tetragonal Ga2Ni5Si [I4/mmm] by ML-r2SCAN meta-GGA => interband ε2 (1.25 eV) 39.7
LuAl13 [Fm-3c] by ML-r2SCAN meta-GGA => hydrostatic bulk modulus 85 GPa
orthorhombic ZnAg2MgGa [Imm2] by ML-r2SCAN meta-GGA => interband ε2 (1 eV) 31.1
tetragonal CrPt6Mn [P4/mmm] by ML-r2SCAN meta-GGA => predicted band gap with spin-orbit coupling 0.00 eV
orthorhombic Sn3Ti15Li2B36 [Pmmm] by ML-r2SCAN meta-GGA => resistivity times mean free path along worst axis 78 ×10⁻¹⁶ Ω m²
tetragonal Fe5SiSb2 [I4/mcm] by ML-r2SCAN meta-GGA => absorption of a small sphere in water (400 to 700 nm) 15.7 μm²/μm³
tetragonal InPt2Mn2 [I4/mmm] by ML-r2SCAN meta-GGA => states at Fermi level 0.361 per eV per atom
orthorhombic GaInRh [Pnma] by ML-r2SCAN meta-GGA => formation energy with spin-orbit coupling -0.47 eV/atom
NaMn2F9 [Pnma] by ML-r2SCAN meta-GGA => minimum lattice thermal conductivity 0.89 W/(m K)
tetragonal Tl3Tb5 [I4/mcm] by ML-r2SCAN meta-GGA => reflectance (450 nm) 38.3 %
Ca3La4ZnGaAg3O7 [P2/m] by ML-r2SCAN meta-GGA => vibrational free energy (600 K) -143 meV/atom
cubic AlZn4Mo [F-43m] by ML-r2SCAN meta-GGA => states at Fermi level 0.354 per eV per atom